Read every value below as a machine-learned estimate of what the stated method would give, not as a calculation or measurement. Some random noise has been added.

The incremental binding energy (separate cluster and interstitial minus the combined complex, all neutral) that ML-estimated HSE assigns to an interstitial Pd atom bound to the BiV complex in diamond cubic silicon (#227) is 3.0 eV.
The short answer is that the ML-estimated HSE binding energy (> 0 is attractive) for neutral defects for Be_Ge–Mn_i in diamond-cubic Ge is 1.8 eV.
With the ML-estimated HSE functional, the binding energy Eb (neutral defects, > 0 is attractive) for Cd on Si's site next to interstitial Hf in diamond cubic Si (Fd-3m) works out to about 2.1 eV.
Estimated relaxed separation work for the Ir (111)-on-ZrO₂ (111) (baddeleyite structure) interface carrying 7.1e14 atoms/cm² of S (remark: not checked against measurements) (ML-estimated r²SCAN): 0.0 J/m2.
According to ML-estimated r²SCAN, the dopant segregation energy (positive if the dopant prefers the semiconductor interior to every interface site) for Cu at an interstitial site at the interface of Zr₃Si₂ on Ge (110) (remark: an idealized interface) equals about -1.8 eV.
This section concerns the CoAl (110)/MgO (001) (rock salt type) interface after the addition of S at 1.9 atoms per nm² (remark: not checked against measurements), whose relaxed interfacial work of separation in ML-estimated r²SCAN is 0.0 J/m2.
Evaluating the minimum segregation energy (interface minus semiconductor interior, at the most favourable site) for the VGe₂ (CrSi2 type)/Si (100) interface with a single Mo interstitial (remark: an idealized interface) with ML-estimated r²SCAN gives -2.17 eV.
In the case of Hf at an interstitial site at the interface of La₀.₈Si₀.₂O₁.₆ on Si (100) (remark: an idealized interface; a learned potential made the glass), the minimum segregation energy (interface minus semiconductor interior, at the most favourable site) from ML-estimated r²SCAN is -1.0 eV.
Modelling a Si–Nb defect pair (Si_{Sb}–Nb_{i}) in zinc-blende gallium antimonide (F-43m) with ML-estimated HSE, one finds that the Eb for neutral defects (energy cost of separating the pair) is 1.1 eV.
Checked the ML-estimated HSE binding energy (positive if they attract) (between neutral defects) for a Si-on-O substitution adjacent to a Re-on-Al substitution (SiO–ReAl) in alpha-Al2O3 and got about 2.5 eV.
For the Li_i defect bound to a complex of one vacancy and four In on adjoining lattice sites in α-germanium, the interstitial binding energy (relative to the existing neutral cluster and a distant neutral interstitial, positive if bound) expected from ML-estimated HSE is 0.84 eV.
In ML-estimated r²SCAN, the best-site segregation energy (interface minus semiconductor interior) associated with an interstitial Cu atom at the interface between Ca and Si (100) (remark: an idealized interface) is -1.45 eV.
Entry for substitutional Se in the interfacial region of YB₂ (relaxed from COD 1510853)/Si (100) (remark: an idealized interface): ML-estimated r²SCAN dopant segregation energy (positive if the dopant prefers the semiconductor interior to every interface site) = -2.86 eV.
If you need the interstitial detachment energy (cost of moving the added interstitial far from the cluster, all species neutral) for diamond cubic silicon (Fd3̄m, no. 227) containing interstitial Pt attached to a complex of one vacancy and three Sb on adjoining lattice sites, ML-estimated HSE gives 2.76 eV.
As for Nb on Ge's site next to interstitial Li in diamond-cubic Ge (Fd-3m), the association energy (neutral defects, positive means attraction) with ML-estimated HSE comes out at 0.6 eV.
